| formula | symmetry | theory | mean electron effective mass [m_e] |
|---|---|---|---|
| BH₃Br | Cmc2₁ | ML-r2SCAN+rVV10 | 1.0 |
| Cs₂InNb₅O₁₅ | P4/mbm | ML-r2SCAN | 1.0 |
| Li₂PtNpO₆ | Pnn2 | ML-r2SCAN | 4 |
| Ba₇FeSi₄O₁₆ | P1̄ | ML-r2SCAN+U | 12 |
| B₂InO₄Br | Cmcm | ML-r2SCAN | 0.6 |
| SrZrF₆·5H₂O | C2 | ML-r2SCAN+U+rVV10 | 19 |
| C₇H₁₁NO₈Ba | P1̄ | ML-r2SCAN+rVV10 | 9 |
| Cs2TlYbF6 | Fm-3m | ML-r2SCAN | 38 |
| SrHfSi₂O₇ | C2 | ML-r2SCAN | 0.6 |
| ordered Rb₀.₇₅Na₀.₂₅F | Pmn2₁ | ML-r2SCAN | 0.5 |
| ordered MgTe₀.₇₅Se₀.₂₅ | Pm3̄m | ML-r2SCAN | 0.25 |
| Ni₂HoTaO₆ | I4/m | ML-r2SCAN | 4 |